compound & symmetry & functional & result \\
\hline
SnO2Se2Cl8 & C2/c & ML-r2SCAN+rVV10 & bulk modulus K 14 GPa \\
rhombohedral LiMgF₃ & R3c & ML-DFT (r2SCAN) & G-modulus 50 GPa \\